{"compound": "Cr3O8Sc2", "space_group": "P3m1", "method": "ML-r2SCAN+U", "vibrational Helmholtz free energy at 1000 K [meV/atom]": -171}
{"compound": "CLaLuN2O2", "space_group": "P3m1", "method": "ML-r2SCAN", "vibrational Helmholtz free energy at 1000 K [meV/atom]": -217}
{"compound": "Ca2CdMgTe4", "space_group": "I-42m", "method": "ML-r2SCAN+rVV10", "vibrational Helmholtz free energy at 1000 K [meV/atom]": -503}
{"compound": "BaOSeZn", "space_group": "Cmcm", "method": "ML-r2SCAN", "vibrational Helmholtz free energy at 1000 K [meV/atom]": -404}
{"compound": "AlCuGaS4", "space_group": "I-4", "method": "ML-r2SCAN", "vibrational Helmholtz free energy at 1000 K [meV/atom]": -325}
{"compound": "Lu2O7Si2", "space_group": "C2/m", "method": "ML-r2SCAN", "vibrational Helmholtz free energy at 1000 K [meV/atom]": -176}
{"compound": "KBa4As3O", "space_group": "I4/mcm", "method": "ML-r2SCAN", "vibrational Helmholtz free energy at 1000 K [meV/atom]": -497}
{"compound": "F6KRb2Rh", "space_group": "Fm-3m", "method": "ML-r2SCAN", "vibrational Helmholtz free energy at 1000 K [meV/atom]": -380}
{"compound": "Sr10ScIn8Ga2Bi2", "space_group": "P6/mmm", "method": "ML-r2SCAN", "vibrational Helmholtz free energy at 1000 K [meV/atom]": -540}
{"compound": "HgS4SeTe3Zn4", "space_group": "I-42m", "method": "ML-r2SCAN+rVV10", "vibrational Helmholtz free energy at 1000 K [meV/atom]": -436}
{"compound": "As2OSe2", "space_group": "P-1", "method": "ML-r2SCAN+rVV10", "vibrational Helmholtz free energy at 1000 K [meV/atom]": -388}
{"compound": "Be7Ho3N15Sn15", "space_group": "P1", "method": "ML-r2SCAN", "vibrational Helmholtz free energy at 1000 K [meV/atom]": -254}
{"compound": "GaO4Ta", "space_group": "P2/c", "method": "ML-r2SCAN", "vibrational Helmholtz free energy at 1000 K [meV/atom]": -190}
{"compound": "Al3Ga2Li2O9Rb", "space_group": "P2/c", "method": "ML-r2SCAN", "vibrational Helmholtz free energy at 1000 K [meV/atom]": -170}
{"compound": "La6Ni3SbAu2O18", "space_group": "P21/c", "method": "ML-r2SCAN+U", "vibrational Helmholtz free energy at 1000 K [meV/atom]": -264}
{"compound": "Ni4Si4Y3", "space_group": "Immm", "method": "ML-r2SCAN", "vibrational Helmholtz free energy at 1000 K [meV/atom]": -335}